Estimated by a model fitted to DFT

Ag(111) on Ta2C(01−12) (anti-CdI2 structure) was studied in ML-predicted r2SCAN+rVV10 (remark: this method has passed no lab check, and failed one on pairs that react), where its ideal work of separation (W_sep) equals 2.46 J m-2. Pm-3m FeRh(100) on Fd-3m ZnGa2O4(100) was studied in ML-predicted r2SCAN+rVV10 (remark: this method failed a lab check: work of separation), where its separation work equals 3.33 J m-2. Within ML-predicted r2SCAN+rVV10, Ni(001) on CaF2(110) (fluorite structure) (remark: this method failed a lab check: a work of adhesion's change between two substrates) is found to have an ideal work of separation (W_sep) of 0.67 J m-2. Within ML-predicted r2SCAN+rVV10, the hexagonal niobium nitride (10-12)/cubic TiIr₃(110) interface is found to have a separation work of 5.36 J m-2. Within ML-predicted r2SCAN+rVV10, the cubic cobalt monosilicide (110)/B2 TbMg(110) interface is found to have a separation work of 2.81 J m-2. Within ML-predicted r2SCAN+rVV10, the tetragonal magnesium fluoride (100)/monoclinic zirconium trisulfide (001) interface is found to have a separation work of 0.18 J m-2. the tetragonal CoPt(001)/cubic MgPd(111) interface was studied in ML-predicted r2SCAN+rVV10, where its separation work equals 3.25 J m-2. Pm-3m TmTl(100) on P6/mmm NdGa2(0001) was studied in ML-predicted r2SCAN+rVV10, where its separation work equals 2.65 J m-2. Pm-3m HoHg(100) on Cmcm LaRh(010) was studied in ML-predicted r2SCAN+rVV10, where its separation work equals 2.09 J m-2. Within ML-predicted r2SCAN+rVV10, the tungsten(110)–C40-type tantalum disilicide (10−11) interface (remark: this method has passed no lab check, and failed one on pairs that react) is found to have an ideal work of separation (W_sep) of 4.53 J m-2. Within ML-predicted r2SCAN+rVV10, I41md NbAs(001) on P4/nmm ZrSiS(001) is found to have a separation work of 3.04 J m-2. Cmcm ZrSi2(010) on Pm-3m TiIr3(110) was studied in ML-predicted r2SCAN+rVV10, where its separation work equals 5.78 J m-2.